Properties predicted by machine learning for known or invented materials (not first-principles results).

We ran ML-DFT (r2SCAN) on the (10-1) surface of Sc3Mg2NbN6 [C2/m] and found that its ionization energy is 4.06 eV.
We ran ML-r²SCAN+rVV10 on the (110) surface of Nb2RuSi [Fm-3m] and found that its surface energy is 1.94 J/m².
When ordered ZnCu4Te3.75S1.25 [Cmc21] is calculated with ML-DFT (r2SCAN), the shear modulus is 16.2 GPa.
We ran ML-DFT (r2SCAN) on Ba6Sr4Be8Al12Fe5Ag5 [I4/mmm] and found that its bulk modulus is 38.9 GPa.
We ran ML-r²SCAN+rVV10 with HSE06 band edges on I41md NbP(001) on Pna21 CdP2(010) (remark: this method failed a lab check) and found that its electron barrier is 1.29 eV.
We ran ML-r²SCAN+rVV10 with HSE06 band edges on CdCl2(0001) covered by LaTe(100), lattice match 2 (remark: this method failed a lab check) and found that its electron barrier is 0.07 eV.
We ran ML-DFT (r2SCAN) on non-crystalline Ni55Ir29Al8P8 (remark: a learned potential made the glass; the modulus is about 15% above a fully relaxed glass's) and found that its Young's modulus is 138 GPa.
We ran ML-hybrid DFT (HSE06) on Li3CoMnO5 [C2/m] and found that its electronic permittivity is 4.79.